Estimates, from a fitted model

For each compound: ML-estimated thermal conductivity κ [W/(m K)]; ML-estimated highest zone-center phonon frequency [wavenumbers]; ML-estimated melting point T_m [kelvins]; ML-estimated formation enthalpy [eV/atom]; ML-estimated θ_D [K]
TeO1.96S0.04: 1.96 850 953 -1.13 230
Sr4GdB3O10: 1.53 1300 1780 -3.25 410
Cu8Te6Tl3: 1.56 190 917 -0.17 150
HoTe11Ti6: 0.85 250 1497 -0.94 210
Ga4Se7Sr: 0.70 290 1260 -1.04 230
Sc0.15Al0.85N: 7.7 820 2341 -1.69 830
AlKTe2: 1.21 330 1122 -0.96 170
Ca1.008Mg0.8856Ni0.0984Fe0.005Mn0.003C2O6: 5.4 1500 1359 -2.35 580